Approximate values: calculated results with some random noise added.

When v(O)-mediated C(O) diffusion in rock-salt magnesium oxide (neutral charge state, unpaired electrons: 2) (remark: If the spin changes on the way, to 0 unpaired electrons, the barrier in r2SCAN could be as low as 3.45 eV; If the spin changes on the way, to 0 unpaired electrons, the barrier in HSE06 could be as low as 3.22 eV) is treated with approximate HSE06, the highest saddle-point energy for solute jumps is 3.06 eV.
Going by approximate HSE06, the highest saddle-point energy for solute jumps for Li migration by the vacancy mechanism in CdTe (F-43m, zinc-blende, on Cd's site, paired with a vacancy of Cd, charge -3) (remark: The guest and the vacancy have formal charges of one sign, so they may repel, and be kept together only by the definition) should be 0.3 eV.
In the case of Mn migration by the vacancy mechanism in TaN (P-6m2, WC-type, on Ta's site, paired with a vacancy of Ta), the highest saddle-point energy for solute jumps from approximate r2SCAN is 2.1 eV.
The approximate r2SCAN data give the highest saddle-point energy for solute jumps for P migration by the vacancy mechanism in Si3N4 (P63/m, β-phase, on N's site, paired with a vacancy of N, charge +1) (remark: At the highest saddle the closed shell isn't the lowest electronic state) as about 2.2 eV.
